{"compound": "TaNi2 on GaSb(110)", "method": "ML-r²SCAN with HSE06 band edges", "remark": "this method failed a lab check", "n-SBH [eV]": 0.29}